Machine-learning estimates:

Calculations on In2La6Sb (P-62m) with ML-r2SCAN yield a states at the Fermi level of 0.7 per eV per atom. With ML-r2SCAN, we obtain for YbGa2 (P42/nmc) a states at the Fermi level of 0.60 per eV per atom. With ML-r2SCAN, we obtain for MnMo6V (P4/mmm) a states at the Fermi level of 0.56 per eV per atom. Calculations on CVZr (Pmmn) with ML-r2SCAN yield a states at the Fermi level of 0.53 per eV per atom. Calculations on Be6CuNi (Fm-3m) with ML-r2SCAN yield a states at the Fermi level of 0.21 per eV per atom. With ML-r2SCAN, we obtain for Bi5Mn3NbV5 (R-3) a states at the Fermi level of 0.50 per eV per atom. Calculations on Ga11Tb3 (Immm) with ML-r2SCAN yield a states at the Fermi level of 0.26 per eV per atom. With ML-r2SCAN+rVV10, we obtain for Sr3Zn2Sn6Sb10As2 (C2/m) a states at the Fermi level of 0.10 per eV per atom.